A fitted model's guesses for real and hypothetical materials (not calculations):

YTaRu3OsSn2 (space group R3m), (01-15) surface; an ML model of the study of adsorption in HSE06 (starting from r2SCAN's structures); adsorption energy of H by HSE06 -1.1 eV